These calculated values have been blurred a little, so none is exact

{"formula": "diamond cubic Si", "sg": "Fd-3m", "case": "F atom at an interstitial site beside a B_Si substitution", "xc": "approximate HSE06", "binding energy, neutral complex from neutral partners [eV]": 1.41}
{"formula": "4H-SiC", "case": "N_C-O_i pair", "xc": "approximate HSE06", "association energy for N_C(+1) + O_i(0) → N_C–O_i(+1) [eV]": 0.61}
{"formula": "α-Al2O3", "case": "nearest-neighbour configuration of N at a site normally held by O and an empty Al lattice site", "xc": "approximate HSE06", "remark": "N_O–v_Al can rearrange into a lower defect; v_Al can rearrange into a lower defect", "binding energy (positive if they attract) (N_O(0) + v_Al(-1) → N_O–v_Al(-1)) [eV]": 2.7}
{"formula": "alpha-SnO", "sg": "P4/nmm", "case": "N_O-V_Sn complex", "xc": "approximate HSE06", "energy released by the reaction N_O(-1) + v_Sn(-2) → N_O–v_Sn(-3) [eV]": -1.45}
{"formula": "monoclinic HfO2", "sg": "P21/c", "case": "single Mg atom replacing Hf and S substituting for O side by side", "xc": "approximate HSE06", "association energy for Mg_Hf(-2) + S_O(0) → Mg_Hf–S_O(-2) [eV]": 1.32}
{"formula": "w-AlN", "case": "Ge on Al's site next to interstitial N", "xc": "approximate HSE06", "binding energy (attraction positive) for Ge_Al(+1) + N_i(-1) → Ge_Al–N_i(0) [eV]": 1.11}
{"formula": "α-quartz SiO2", "sg": "P3221", "case": "Zr at a Si site beside As in place of one Si atom", "xc": "approximate HSE06", "binding energy with the Fermi level at mid-gap [eV]": 0.53}